crystal & symmetry & system & theory & remark & result \\
\hline
Cmce Ga(100) on P63/mmc LiNbO2(0001) & - & - & ML-r2SCAN+rVV10 with HSE06 band edges & this method failed a lab check & electron injection barrier 2.23 eV \\
Cs2UFe12HgSe4S15 & P3, #143 & - & ML-r2SCAN+rVV10 & - & m_h 15.4 m_0 \\
K8Sb2Se & P3m1, #156 & - & ML-DFT-HSE06 & - & predicted band gap 1.08 eV \\
scandium aluminum vanadium phosphide (Sc6Al2V7P5) & P-62m, #189 & - & ML-DFT-r2SCAN & - & formation energy from the elements -0.90 eV per atom \\
lanthanum terbium titanium oxide (La2TbTiO6) & P21/m, #11 & - & ML-PBEsol+U & - & low-frequency dielectric constant 27.5 \\
titanium lead silicide (Ti6Pb2Si) & P-62m, #189 & (20-21) facet & ML-RPBE & - & RPBE ΔE_ads(*H) -1.15 eV \\
tetragonal VNi3 (112) deposited on orthorhombic MgGeN2 (100) & - & - & ML-r2SCAN+rVV10 with HSE06 band edges & this method failed a lab check & electron injection barrier 1.69 eV \\
strontium lanthanum copper sulfide (SrLaCuS3) & Pnma, #62 & Na_Sr defect, under the most favorable growth conditions for the defect & ML-r2SCAN with HSE06 band edges & further charges may be stable & defect formation energy at mid-gap 0.05 eV \\
Si0.78Ti0.22O1.797N0.135 glass & - & - & ML-DFT-r2SCAN & a learned potential made the glass & ΔE_form -2.79 eV per atom \\
tetragonal SrO2 (001) on top of hexagonal Si3N4 (10-10) & - & - & ML-r2SCAN+rVV10 & this method failed a lab check & interfacial work of separation 1.83 J/m^2 \\
CsKSc2Zn2Te6 & R-3m, #166 & (0001) facet & ML-r2SCAN+D4 & - & ionization potential 1.78 eV \\
Na2LiMgB6C6 & P312, #149 & - & ML-DFT-r2SCAN & - & predicted band gap 0.00 eV \\